Surrogate-model predictions

{"compound": "LuRh₂(111) (Fd3̄m) with a TiB₂(0001) (P6/mmm) overlayer", "method": "ML-estimated r²SCAN+rVV10", "work of separation [J/m²]": 5.9}
{"compound": "YSF(0001) (P6₃/mmc) with a Pd(110) (Fm3̄m) overlayer", "method": "ML-estimated r²SCAN+rVV10", "remark": "this method failed a lab check: work of separation", "work of separation [J/m²]": 0.7}
{"compound": "ZrTe(112̄0) (P6̄m2) with an AuZn(111) (Pm3̄m) overlayer", "method": "ML-estimated r²SCAN+rVV10", "work of separation [J/m²]": 1.8}
{"compound": "P63/mmc AuSn(10-10) on Pmmn Cu3Sn(001)", "method": "ML-estimated r²SCAN+rVV10", "work of separation [J/m²]": 1.9}
{"compound": "CrB-type YSi(010) with a Tl(0001) overlayer", "method": "ML-estimated r²SCAN+rVV10", "remark": "this method has passed no lab check, and failed one on pairs that react", "work of separation [J/m²]": 1.3}
{"compound": "P63/mmc Co(0001) on I4/mcm TlSe(211)", "method": "ML-estimated r²SCAN+rVV10", "remark": "this method failed a lab check: work of separation", "work of separation [J/m²]": 2}
{"compound": "Ni₃C(011̄2) (R3̄c) with an Au(111) (Fm3̄m) overlayer", "method": "ML-estimated r²SCAN+rVV10", "work of separation [J/m²]": 3.4}
{"compound": "K₂SnCl₆(110) (Fm3̄m) with a KZnF₃(110) (Pm3̄m) overlayer", "method": "ML-estimated r²SCAN+rVV10", "work of separation [J/m²]": 0.3}
{"compound": "HfSe₂(0001) (P3̄m1) with a La(0001) (P6₃/mmc) overlayer", "method": "ML-estimated r²SCAN+rVV10", "remark": "this method failed a lab check: work of separation", "work of separation [J/m²]": 1.9}
{"compound": "MoTe₂(0001) (P6₃/mmc) with an YH₂(111) (Fm3̄m) overlayer", "method": "ML-estimated r²SCAN+rVV10", "remark": "this method failed a lab check: work of separation", "work of separation [J/m²]": 0.8}
{"compound": "γ-LiAlO2-type LiAlO₂(100) with a Zr(0001) overlayer", "method": "ML-estimated r²SCAN+rVV10", "remark": "this method failed a lab check: a work of adhesion's change between two substrates", "work of separation [J/m²]": 1}
{"compound": "ScTaO₄(111̄) (P2/c) with a ScNbO₄(111̄) (P2/c) overlayer", "method": "ML-estimated r²SCAN+rVV10", "work of separation [J/m²]": 2.5}